- Ba3Zr2O7 (space group Imm2), (010) surface, from the bulk band edges: ML-HSE06 ionization energy 4.78 eV
- InN (space group F-43m), (110) surface, from the bulk band edges: ML-r2SCAN+rVV10 ionization energy 5.41 eV
- Ga2GeSe(100) surface (space group #122), from the bulk band edges: ML-HSE06 ionization energy 5.08 eV
- AsPS(100) surface (space group #62), from the bulk band edges: ML-r²SCAN ionization energy 5.23 eV
- SrAg2GeS4 (space group I222), (011) surface, from the bulk band edges: ML-HSE06 ionization energy 3.96 eV
- Hf3GeO8(001) surface (space group #121), from the bulk band edges: ML-HSE06 ionization energy 8.83 eV
- Sc2O(PO4) (space group #2), (01-1) face, from the bulk band edges: ML-HSE06 ionization energy 6.23 eV
- Ba3SbP(101) surface (space group #62), from the bulk band edges: ML-HSE06 ionization energy 2.80 eV
- CdAl4As4S(11-20) surface (space group #160), from the bulk band edges: ML-HSE06 ionization energy 5.79 eV
- LaAlOSe2(110) surface (space group #29), from the bulk band edges: ML-HSE06 ionization energy 6.00 eV
- Mg30ZnTiO32 (space group P4/mmm), (114) surface, from the bulk band edges: ML-r2SCAN+U ionization energy 2.37 eV
- Hg3MgTe4 (space group I-42m), (102) surface, from the bulk band edges: ML-HSE06 ionization energy 5.54 eV